A fitted model's guesses for known or invented materials:

| formula | symmetry | system | functional | energy required to interchange two atoms on nearby lattice sites [eV] |
|---|---|---|---|---|
| La3AsS6 | No. 36 | (S_La + La_S) defect complex, charge: 0 | ML-r2SCAN+rVV10 | 3.98 |
| Cs2Hg2CdTe3S | No. 12 | (Cs_Te + Te_Cs) defect complex, charge: 0 | ML-r2SCAN+rVV10 | 2.25 |
| C6H9Cl3O3 | No. 4 | (C_H + H_C) defect complex, charge: 0 | ML-r2SCAN meta-GGA | 1.10 |
| Ta5Te3Ru3Pb2 | No. 63 | (Pb_Te + Te_Pb) defect complex, charge: 0 | ML-r2SCAN meta-GGA | 0.88 |